Approximate values from a learned model for real and hypothetical materials

ML-r²SCAN run on BaTiCo3O8 in #166 finished: energy of formation = -1.98 eV/atom
ML-r²SCAN run on NiRuIn2 in #123 finished: energy of formation = -0.08 eV/atom